Learned estimates of DFT results for known or invented materials (not calculations):

formula, symmetry, method, result
AuCu4Ca2As3, No. 115, ML-DFT (r2SCAN), permittivity at 633 nm (ε1) 3
LaAlSn6, P4/mmm, ML-DFT (r2SCAN), states at the Fermi level 0.48 per eV per atom